Estimates, from a fitted model

For each compound: ML-estimated band gap [eV]; ML-estimated melting point [K]; ML-estimated thermal conductivity [W/(cm K)]; ML-estimated bulk modulus [GPa]; ML-estimated formation enthalpy [eV/atom]
Li2Zr2Se5 | 1.26 1355 0.0119 42 -1.5
Cs$_{3}$CaCd$_{3}$I$_{2}$Br$_{9}$ | 3.80 786 0.00291 15 -1.6
CaGeOSe$_{2}$ | 2.97 1118 0.0150 38 -1.6
Ba3Na3K6Sb5 | 1.20 1037 0.0080 20 -0.76
AgAlSiS4 | 3.63 1177 0.0089 44 -0.9
Co(SnP)$_{3}$ | 0.48 1024 0.0420 80 -0.25
YSbS4 | 1.88 1199 0.0170 47 -1.1
CoP0.92As0.08Se | 0.44 1428 0.102 140 -0.50
cubic spinel NiRh$_{2}$O$_{4}$ | 1.80 1736 0.079 190 -1.0
NbFe$_{2}$B$_{2}$N$_{5}$ | 1.75 1738 0.100 190 -0.73
In0.8Ni0.2NbO4 | 3.56 1778 0.0264 190 -2.5
Ba$_{2}$In$_{0.1}$As$_{1.9}$S$_{5}$ | 2.13 1111 0.0077 29 -1.3
BIrO$_{2}$ | 1.82 1503 0.344 200 -1.5
Cs$_{2}$MnSi$_{3}$Se$_{8}$ | 2.46 1007 0.0073 19 -0.9
SnO$_{3}$ | 3.32 1234 0.104 90 -1.2
V$_{7}$SnTe$_{5}$F | 0.14 1527 0.0226 60 -0.64
RbMgBr$_{3}$ | 6.33 816 0.0072 18 -2.0
Tl$_{2}$SnSe$_{2}$S | 1.28 776 0.00381 20 -0.42
Ga$_{4}$GeTe$_{8}$ | 0.85 972 0.0133 30 -0.41
Mg2B2PbO6 | 4.36 1410 0.0280 90 -2.6
InAgW$_{5}$Cl$_{12}$O$_{11}$ | 2.36 726 0.0121 25 -1.6
Rb$_{2}$Ga$_{2}$S$_{5}$ | 3.04 987 0.0127 23 -1.2
BaCa$_{3}$Sn$_{4}$O$_{12}$ | 4.28 2106 0.0318 170 -2.6
Na3InTe2W2O11 | 3.32 1028 0.0111 48 -1.8